ML estimates for possibly hypothetical materials

| Compound | Symmetry | Theory | Remark | Result |
|---|---|---|---|---|
| BaxSr1−xTiO3 (x = 0.5)/AgNbO3 heterojunction on a (001) SrTiO3 substrate | - | an ML model of a dielectric-dependent hybrid+SOC | this method failed a lab check | electron barrier from Ba0.5Sr0.5TiO3 into AgNbO3 -0.55 eV |
| BaGaSnBiAs4(230) | #7 | ML-DFT-r2SCAN | - | surface formation energy 0.45 J/m² |